Calculated results with some random noise added

Within approximate HSE06, a B atom occupying a Ga site next to Mn in place of one Ga atom in wurtzite GaN is found to have a pair binding energy (B_Ga(0) + Mn_Ga(+2) → B_Ga–Mn_Ga(+2)) of 0.1 eV. A nearest-neighbor pair of an O atom at an interstitial site and a B atom occupying a C site in 4H-SiC was studied in approximate HSE06, where its binding energy when E_F lies at the valence band's top equals 3.21 eV.